Compound & Symmetry & System & Functional & Result \\
\hline
Mo2Se3 & P21/m, #11 & Mo–Se antisite pair, charge: 0 & ML-r²SCAN & site-exchange energy for two neighboring atoms 5.60 eV \\
Zr36Au17C18S & P-6m2 & - & ML-r²SCAN & intraband plasma frequency 2.21 eV \\